Learned estimates of DFT results for real and hypothetical materials (not first-principles results)

Calculations on amorphous magnesium-tungsten (66 at.% Mg and 34 at.% W) with ML-DFT (r2SCAN) (remark: a learned potential made the glass; the modulus is about 15% above a fully relaxed glass's) yield a tensile modulus of 70 GPa.
With ML-r2SCAN+rVV10 with HSE06 band edges, we obtain for Fm-3m KCl(110) on Pmc21 ScAlN2(110) [wurtzite (10-10)] a valence band offset E_v(KCl) − E_v(ScAlN2) of -2.87 eV.
With ML-r2SCAN+rVV10, we obtain for Ga2ZnTe3S (P1, triclinic) a conduction-band effective mass of 0.28 m_e.
Calculations on a (10-10)-oriented surface of CuPt2La3 (P-3, trigonal) with ML-r2SCAN+rVV10 yield a surface formation energy of 1.06 J/m².
Calculations on P4/mmm MnIr(112) on P42/mnm MgF2(110) with ML-r2SCAN+rVV10 with HSE06 band edges (remark: this method failed a lab check) yield an n-type barrier height of 2.86 eV.
Calculations on PdCuP (R-3m) with ML-DFT (r2SCAN) yield an estimated bandgap energy of 0.00 eV.
Calculations on Ba2Si3Te2O12 (Fdd2, orthorhombic) with ML-hybrid DFT (HSE06) yield an ion-clamped dielectric constant of 3.16.
Calculations on Ca2MnO3 (P-3m1) with ML-hybrid DFT (HSE06) yield an ion-clamped dielectric constant of 3.71.
With ML-r2SCAN+rVV10 with HSE06 band edges, we obtain for the H_i defect in Rb2O2 (P-62m, hexagonal) (remark: further charges may be stable) an acceptor ionization energy (0/-) of 1.57 eV.
Calculations on amorphous Nb75Ta25 oxynitride with 5% N with ML-DFT (r2SCAN) (remark: a learned potential made the glass) yield a static dielectric constant of 23.8.
With ML-r2SCAN+rVV10, we obtain for R3m KNO3(11-20) on P63/mmc BN(0001) (remark: this method failed a lab check) an ideal work of separation (W_sep) of 0.26 J/m².
Calculations on a P6/mmm YSi2(11-20) contact on I4/mmm Rb2HgO2(001) with ML-r2SCAN+rVV10 with HSE06 band edges (remark: this method failed a lab check) yield an n-type barrier height of 1.42 eV.